Predictions of a model fitted to DFT for known or invented materials

With ML-r²SCAN, we obtain for Zr4GeN in P4/mcc a B0 of 148 GPa.